Machine-learning estimates, not calculations

According to estimated HSE06, Cu migration by the interstitial mechanism in Al2O3 (C2/m) (θ-phase, charge +2) has an energy barrier for diffusion (excluding formation) of 0.35 eV.
At the surrogate r2SCAN level, migration of interstitial Hf in SiC (P63mc) (4H, charge +2) shows a diffusion barrier of 2.48 eV.